Rough figures, taken from calculations and perturbed at random.

The approximate r²SCAN result for the upper-bound migration barrier for 3D percolation of Cu migration by the interstitial mechanism in GeO2 (P42/mnm, rutile, charge +2, unpaired electrons: 1) is 2.5 eV.
[approximate PBE0] The ε(+7/+5) − Ev for S on O's site next to Si on Ga's site in β-Ga2O3 (C2/m) (remark: S_O–Si_Ga(+7) may not be converged; S_O–Si_Ga(+5) has rearranged away from the named sites; S_O–Si_Ga(+5) may not be converged; the host may rearrange around S_O–Si_Ga(+5); the host may rearrange around S_O–Si_Ga(+7)) is about 0.5 eV.
We report the approximate HSE Ec − ε(+2/+1) for F on O's site next to Ti on Hf's site in HfO2 (Pca21) as 5.87 eV.
For interstitial B diffusion in hcp Co (P63/mmc), the approximate r²SCAN migration barrier in the (0 0 1) plane is 1.01 eV.
The entry for Se in place of As at the interface of In0.5Al0.5As on In0.5Ga0.5As(001) (1.44×10¹⁴ per cm²) records the approximate r²SCAN ΔE_seg (In0.5Al0.5As bulk → interface) as -0.16 eV.
With exchange and correlation described by approximate r²SCAN with HSE06 band edges, the Schottky barrier height for holes for the LaCu2/6H-SiC(000-1) interface (remark: this method failed its lab check) is 1.18 eV.
The association energy (energy cost of separating the pair) for neutral pair from neutral constituents for Mg on Cu's site next to Mg on Cu's site in Cu2O (Pn-3m) (remark: the host may rearrange around Mg_Cu–Mg_Cu(0)), according to approximate HSE, is 2.4 eV.
Checked the approximate HSE association energy (energy cost of separating the pair) for neutral pair from neutral constituents for a pair made of an Y dopant on a Hf site and an In dopant on a Hf site in monoclinic HfO2 (remark: the host may rearrange around In_Hf–Y_Hf(0)) and got 1.07 eV.
Q: What is the approximate r²SCAN+rVV10 interface separation energy for the Mn5Ge3(0001) [P63/mcm]/SrZn2P2(0001) [P-3m1] interface (remark: this method failed a lab check: work of separation)? A: 1.39 J m-2.
[approximate r²SCAN] The migration barrier in the (0 0 1) plane for vacancy-mediated Zr diffusion on the La sublattice in hexagonal La2O3 (P-3m1, charge state -2) is about 1.7 eV.
We consider a Mg0.875Cd0.125Te/MgTe heterostructure (substrate: CdTe(001)), for which the approximate HSE06+SOC barrier height for holes going from Cd0.125Mg0.875Te to MgTe is 0.04 eV.
The approximate HSE prediction for the ΔE_seg (GaAs bulk → interface) of a substitutional Be impurity (Al or Ga site) at the Al0.25Ga0.75As/GaAs(001) interface (1.56·10¹⁴ at./cm²) is 0.07 eV.
For the Sn-for-Si substitution in layer 1 of a-Ti0.50Si0.50/Si interface sample 11 (site 1, NN: 3 Ti + 3 Si), the approximate HSE06+SOC n-SBH change is about -0.06 eV.
This section concerns a-Ti0.50Si0.50/Si (wide contact sample 7, dopant: B_Si, plane 4, site 8, NN: 4 Si), whose n-SBH change in approximate HSE06+SOC is about 0.34 eV.
Approximate r²SCAN predicts the E(As site, GaAs atomic layer 3) − E(main interface site) for Sb in place of As at the interface of Al0.5Ga0.5As on GaAs(001) (1.56×10¹⁴ per cm²) to be about -0.01 eV.
Using approximate HSE, we find that the relative energy (Ge site in bulk-like Si0.5Ge0.5 vs. main interface site) for Mg in place of Ge or Si at the interface of Si0.5Ge0.5 on Si(110) (1.19×10¹⁴ per cm²) (remark: another sort of site lies lower; the alloy is an ordered stand-in) is -0.03 eV.
Approximate r²SCAN (VASP, relaxed, force limit: 0.01) segregation energy relative to the bulk for Sn for Ge in plane 2 (site 5, with 3 Ge and 1 Si as neighbours) at a contact of amorphous Ti0.50(Si,Ge)0.50 on Si0.5Ge0.5, wide sample 9: about -0.64 eV.
In the approximate r²SCAN description of the interface between crystalline Tc and a-HfSiO4 (remark: a learned potential made the glass), the unrelaxed work of adhesion is about 1.8 J m-2.
